Q: What does ML-r2SCAN give for a neutral missing O atom (v_O) in monoclinic La3BiO6 in #11 (O-rich)?
A: The defect formation enthalpy ΔH_f is 3.91 eV.

Task: estimate the ML-r2SCAN with HSE06's shift result for amorphous Si-Al-La-O-N (cation ratio Si:Al:La = 62:30:8, N/(N+O) = 0.53) (remark: a learned potential made the glass; this method failed a lab check).
Answer: estimated Tauc gap 4.96 eV